Machine-learning estimates, not calculations

{"formula": "TiB2(10-12) (P6/mmm)/CsPbBr3(100) (Pm-3m)", "xc": "ML-predicted r2SCAN+rVV10", "remark": "this method failed a lab check: work of separation", "work of separation [J/m²]": 1.78}
{"formula": "Nb2B3(111) (Cmcm)/Li(110) (Im-3m)", "xc": "ML-predicted r2SCAN+rVV10", "work of separation [J/m²]": 2.3}